Estimated by a model fitted to DFT

{"formula": "wurtzite BeO", "case": "Hf on the Be site paired with a vacant Be site", "xc": "estimated HSE06", "complex binding energy with E_F at mid-gap [eV]": 3.07}
{"formula": "wurtzite GaN", "sg": "P63mc", "case": "C on the Ga site next to a Zr_Ga substitution", "xc": "ML-HSE06", "binding energy with the Fermi level at the conduction band's bottom [eV]": 0.79}